Machine-learning estimates for real and hypothetical materials (not simulated directly).

InMg3Zn (P21/m) by ML-r2SCAN meta-GGA => plasmonic quality −ε1/ε2 at 633 nm 1.5
Zr2AgGa (Amm2) by ML-r2SCAN meta-GGA => plasmonic quality −ε1/ε2 at 633 nm 0.1
monoclinic Pd₃Ag (C2/m, monoclinic) by ML-r2SCAN meta-GGA => plasmonic quality −ε1/ε2 at 633 nm 0.6
Hf2MgAl5 (Pbam) by ML-r2SCAN meta-GGA => plasmonic quality −ε1/ε2 at 633 nm 0.0
tetragonal Nb₃C₂Sb (P4/nmm, tetragonal) by ML-r2SCAN meta-GGA => plasmonic quality −ε1/ε2 at 633 nm 0.3
orthorhombic PdInGaSn (Pmm2, orthorhombic) by ML-r2SCAN meta-GGA => plasmonic quality −ε1/ε2 at 633 nm 0.8
orthorhombic Li₂Se₃ (Immm, orthorhombic) by ML-r2SCAN+rVV10 => plasmonic quality −ε1/ε2 at 633 nm 0.7
hexagonal ScIrGa₂ (P6₃cm, hexagonal) by ML-r2SCAN meta-GGA => plasmonic quality −ε1/ε2 at 633 nm 0.1
monoclinic La₃Au₄Ga₂ (C2/m, monoclinic) by ML-r2SCAN meta-GGA => plasmonic quality −ε1/ε2 at 633 nm 0.5
orthorhombic Zr₄AlZn₃ (Pmm2, orthorhombic) by ML-r2SCAN meta-GGA => plasmonic quality −ε1/ε2 at 633 nm 0.1
monoclinic MgRh₃Al₉ (C2/m, monoclinic) by ML-r2SCAN meta-GGA => plasmonic quality −ε1/ε2 at 633 nm 0.1
monoclinic Pt₈InCo₂ (C2/m, monoclinic) by ML-r2SCAN meta-GGA => plasmonic quality −ε1/ε2 at 633 nm 0.4
rhombohedral ScPd₂Sb (R3c, rhombohedral) by ML-r2SCAN meta-GGA => plasmonic quality −ε1/ε2 at 633 nm 0.1
orthorhombic Ca₃Ge₅ (Cmcm, orthorhombic) by ML-r2SCAN meta-GGA => plasmonic quality −ε1/ε2 at 633 nm 0.0
rhombohedral Sr₉Ca₂Zn₃InCu (R3̄m, rhombohedral) by ML-r2SCAN meta-GGA => plasmonic quality −ε1/ε2 at 633 nm 0.9
rhombohedral Ca₂Pd₃Ag (R3̄m, rhombohedral) by ML-r2SCAN meta-GGA => plasmonic quality −ε1/ε2 at 633 nm 0.4
tetragonal Ti₄WPt₃ (P4/mmm, tetragonal) by ML-r2SCAN meta-GGA => plasmonic quality −ε1/ε2 at 633 nm 0.2
tetragonal Hf₂ZrRu₃Pt₆ (P4/nmm, tetragonal) by ML-r2SCAN meta-GGA => plasmonic quality −ε1/ε2 at 633 nm 0.0
rhombohedral CaMg₄IrRuPt (R3̄m, rhombohedral) by ML-r2SCAN meta-GGA => plasmonic quality −ε1/ε2 at 633 nm 0.3
tetragonal Y₄GeRuRh₆ (P4mm, tetragonal) by ML-r2SCAN meta-GGA => plasmonic quality −ε1/ε2 at 633 nm 0.2
tetragonal SrNiBiGa₂ (I4̄m2, tetragonal) by ML-r2SCAN meta-GGA => plasmonic quality −ε1/ε2 at 633 nm 0.1
tetragonal ordered Ba₀.₅Ca₀.₅Zr₂ (P4/mmm, tetragonal) by ML-r2SCAN meta-GGA => plasmonic quality −ε1/ε2 at 633 nm 0.2
monoclinic RhCuAuGe (P2₁/m, monoclinic) by ML-r2SCAN meta-GGA => plasmonic quality −ε1/ε2 at 633 nm 0.2
orthorhombic Mg₂PtSe (Amm2, orthorhombic) by ML-r2SCAN meta-GGA => plasmonic quality −ε1/ε2 at 633 nm 0.1